# Approximate values from a learned model for materials that may not exist (not first-principles results)

Task: estimate the ML-PBEsol result for IrZrSi (space group Pnma).
Answer: intrinsic resistivity at 300 K 78 micro-ohm cm

Task: estimate the ML-r2SCAN result for Ag4B3C5 (space group P-6m2).
Answer: intrinsic resistivity at 300 K 8.7 micro-ohm cm

Task: estimate the ML-r2SCAN result for PbIn₃AuNa (space group Cmcm).
Answer: intrinsic resistivity at 300 K 33.1 micro-ohm cm

Task: estimate the ML-PBEsol result for V₂TiSc₉N₁₂ (space group Pm).
Answer: intrinsic resistivity at 300 K 58 micro-ohm cm